Machine-learning estimates, not calculations

crystal & method & remark & work of separation [J/m²] \\
\hline
monoclinic MoO$_2$(100)/hexagonal AgCoO$_2$(0001) stack & surrogate r2SCAN+rVV10 & this method failed a lab check: work of separation & 1.3 \\
Fd-3m LaPt2(110) on R-3c LaAlO3(11-20) & surrogate r2SCAN+rVV10 & this method failed a lab check: work of separation & 2 \\
fcc Pt(111)/cubic FeCo(110) stack & surrogate r2SCAN+rVV10 & - & 4.7 \\
hexagonal MnAs(10$\bar{1}$0)/cubic PbS(111) stack & surrogate r2SCAN+rVV10 & this method failed a lab check: work of separation & 0.4 \\
hexagonal Mn$_5$Ge$_3$(10$\bar{1}$0)/cubic TiPtGe(110) stack & surrogate r2SCAN+rVV10 & this method failed a lab check: work of separation & 2.9 \\
C15 ZrW$_2$(100)/hexagonal Ru$_7$B$_3$(0001) stack & surrogate r2SCAN+rVV10 & - & 5.3 \\
cubic PbS(100)/cubic SnTe(100) stack & surrogate r2SCAN+rVV10 & - & 0.4 \\
paraelectric BaAl$_2$O$_4$(0001)/α-B$_6$O(10$\bar{1}$1) stack & surrogate r2SCAN+rVV10 & - & 3.2 \\
B2 YAg(110)/η′-Cu$_6$Sn$_5$(100) stack & surrogate r2SCAN+rVV10 & - & 2.4 \\
L10 NbIr(100)/MoSi2-type TaNi$_2$(001) stack & surrogate r2SCAN+rVV10 & - & 4.8 \\
monoclinic ZrS$_3$(001)/orthorhombic Zn$_2$SnO$_4$(010) [spinel (110)] stack & surrogate r2SCAN+rVV10 & - & 0.4 \\
cubic ZrMo$_2$(100)/spinel MgSc$_2$S$_4$(100) stack & surrogate r2SCAN+rVV10 & this method failed a lab check: work of separation & 2.8 \\
Pm-3n Mo3Ge(111) on Pmmn Ag3Sn(100) & surrogate r2SCAN+rVV10 & - & 2.8 \\
fcc Cu(111)/CsCl-type SmRh(111) stack & surrogate r2SCAN+rVV10 & - & 3.1 \\
R-3 SbI3(0001) on P-3m1 Nd2O3(0001) & surrogate r2SCAN+rVV10 & - & 0.3 \\
rhombohedral NiS(11$\bar{2}$0)/cubic AgBr(100) stack & surrogate r2SCAN+rVV10 & this method failed a lab check: work of separation & 0.6 \\
cubic Ir(111)/anti-Ruddlesden-Popper Ca$_4$P$_2$O(101) stack & surrogate r2SCAN+rVV10 & this method failed a lab check: work of separation & 2.3 \\
I4/mmm WSi2(110) on Pa-3 CoS2(100) & surrogate r2SCAN+rVV10 & - & 2.1 \\
L21 Co$_2$FeAl(100)/monoclinic Sb$_2$AsS$_2$(20$\bar{1}$) stack & surrogate r2SCAN+rVV10 & this method failed a lab check: work of separation & 2.3 \\
tetragonal BaTiO$_3$(100)/rhombohedral NaInSe$_2$(10$\bar{1}$4) stack & surrogate r2SCAN+rVV10 & - & 1.1 \\
anti-ThCr2Si2-type Gd$_2$BiO$_2$(001)/hexagonal ZrNi$_3$(10$\bar{1}$0) stack & surrogate r2SCAN+rVV10 & - & 2.9 \\
Pm-3m YPd3(100) on I4/mcm Ba3TiS5(001) & surrogate r2SCAN+rVV10 & this method failed a lab check: work of separation & 1.4 \\
hexagonal Hf$_5$Ge$_3$(10$\bar{1}$0)/cubic YNiBi(110) stack & surrogate r2SCAN+rVV10 & this method failed a lab check: work of separation & 2.7 \\
L12 Ni$_3$Si(111)/perovskite Ti$_3$AlC(100) stack & surrogate r2SCAN+rVV10 & - & 3.8 \\